Machine-learning estimates, not calculations

surrogate HSE06 hybrid DFT predicts that a pair made of a La-for-In substitution and an In vacancy defect in bixbyite diindium trioxide (space group Ia-3, no. 206) (remark: shallow levels aren't counted) has a (2+/+) level's depth below the conduction band minimum of 2.11 eV. ML-predicted HSE06 hybrid DFT predicts that a pair made of a B-for-Si substitution and a Nb-for-Si substitution in 4H-carborundum (remark: shallow levels aren't counted) has a (0/-) level relative to the valence band maximum of 2.23 eV. estimated HSE06 hybrid DFT gives migration of the Si interstitial in tetragonal tin(II) oxide (space group P4/nmm, no. 129) (q=+2) a migration barrier of 1.07 eV. estimated HSE06 hybrid DFT predicts that a pair made of an In-for-Hf substitution and an interstitial C atom in monoclinic hafnium(IV) oxide (remark: shallow levels aren't counted) has a (-/3-) level relative to the valence band maximum of 3.89 eV.